# Learned estimates of DFT results for real and hypothetical materials (not calculations)

According to ML-r2SCAN+rVV10, a (100)-oriented surface of UO₂F₂ (uranyl fluoride) (P2₁/c) (from the bulk band edges) has an ionization energy of 8.91 eV.